TiOsAl (space group F-43m, cubic) by ML-r2SCAN meta-GGA => shear modulus 43.4 GPa
Ta2Ti2O9/single-layer WS2 stack by ML-r²SCAN with hybrid band edges (remark: a learned potential made the glass; this method failed a lab check) => electron barrier 0.33 eV
ZnNi5Rh3Au7 (space group I4mm) by ML-r2SCAN meta-GGA => plasma frequency 4.30 eV
CaSb2F12 (space group P-1), Ca migration by the interstitial mechanism, charge: 2, path: the easiest by ML-HSE06 on a learned potential's paths => migration barrier 1.48 eV